Estimated by a model fitted to DFT

When Ga on the Si sublattice as a nearest neighbour of Pd occupying one Si site in zinc-blende SiGe (an ordered alloy) is calculated with ML-predicted HSE06 (remark: shallow levels aren't counted), the CBM-referenced depth of ε(-1/-2) is 0.34 eV.

When an O interstitial beside Y on the Al site in wurtzite AlN in P63mc is calculated with ML-estimated HSE06 (remark: shallow levels aren't counted), the transition level below conduction band (0/-2) is 2.59 eV.

We ran ML-predicted HSE06 on Au substituting for C and the H-on-C substitution side by side in 3C-SiC (remark: shallow levels aren't counted) and found that its charge transition level (-1/-2) below the conduction band minimum is 0.33 eV.

When the C-on-O substitution directly beside a single Li atom replacing Sn in rutile SnO2 is calculated with estimated HSE06 (remark: shallow levels aren't counted), the +2/+1 thermodynamic level below the CBM is 0.66 eV.

We ran estimated HSE06 on the nearest-neighbour pair of an extra Cu atom between lattice sites and interstitial Na in silicon (remark: shallow levels aren't counted) and found that its +2/+1 transition level relative to the CBM (downward) is 0.51 eV.

We ran ML-predicted HSE06 on the nearest-neighbour pair of the Si-on-Al substitution and one Sn atom in place of a host Al atom in corundum (Al2O3) (remark: shallow levels aren't counted) and found that its energy of the 0/-2 transition below the conduction band bottom is 1.22 eV.

We ran ML-predicted HSE06 on W substituting for Ga with the Y-on-Ga substitution as its nearest neighbour in zinc-blende GaSb (remark: shallow levels aren't counted) and found that its E_C − ε(+1/0) is 0.24 eV.

We ran ML-HSE06 on N on O's site next to interstitial Fe in monoclinic HfO2 (remark: shallow levels aren't counted) and found that its distance of the +7/+6 level below the conduction band is 5.08 eV.

When Al on Ga's site next to a vacancy of Ga in zinc-blende GaAs is calculated with ML-estimated HSE06 (remark: shallow levels aren't counted), the E_C − ε(-1/-2) is 0.9 eV.

When the first-neighbour pair formed by the Li_Ga substitutional defect and Sn on the Ga sublattice in wurtzite GaN is calculated with ML-predicted HSE06 (remark: shallow levels aren't counted), the charge transition level (+1/0) below the conduction band minimum is 2.98 eV.

We ran estimated HSE06 on the nearest-neighbour pair of one Co atom in an interstitial position and the N_C substitutional defect in diamond (remark: shallow levels aren't counted) and found that its CBM-referenced depth of ε(+1/0) is 3.02 eV.

When substitutional Zr on the Hf site adjacent to Co at an interstitial site in Hf0.5Zr0.5O2 in hafnia's polar orthorhombic form, with Hf and Zr in alternate (001) planes is calculated with ML-predicted HSE06 (remark: shallow levels aren't counted), the transition level below conduction band (+1/0) is 1.44 eV.

We ran estimated HSE06 on a nearest-neighbor pair of interstitial Mn and As in place of one Ge atom in diamond-cubic Ge (remark: shallow levels aren't counted) and found that its transition level below conduction band (+1/0) is 0.16 eV.

We ran estimated HSE06 on a complex of oxygen on the nitrogen site and an extra, interstitial nickel atom in Si2N2O in Cmc21 (remark: shallow levels aren't counted) and found that its depth of the -1/-3 level below the CBM is 0.37 eV.

When titanium at a silicon site beside substitutional sulfur on the nitrogen sublattice in β-Si3N4 is calculated with estimated HSE06 (remark: shallow levels aren't counted), the ε(+1/0) measured down from the conduction band edge is 3.18 eV.

We ran estimated HSE06 on Re on Ga's site next to interstitial Ga in β-Ga2O3 in C2/m (remark: shallow levels aren't counted) and found that its transition level below conduction band (+1/-1) is 0.12 eV.